Task: estimate the ML-r2SCAN meta-GGA result for Ga₂Cr₂C (No. 164).
Answer: E_form -0.04 eV atom⁻¹